Values estimated by a neural network for materials that may not exist

ML-r²SCAN run on Be on InP(110) finished: interface energy = 1.6 J/m2
ML-r²SCAN run on TaNi₂ on an InGaAs₂(110) substrate finished: interface energy = 1.0 J/m2
ML-r²SCAN run on PdAs₂ on a Si(110) substrate finished: interface energy = 0.7 J/m2
ML-r²SCAN run on VPd2 on CdS(000-1) finished: interface energy = 0.5 J/m2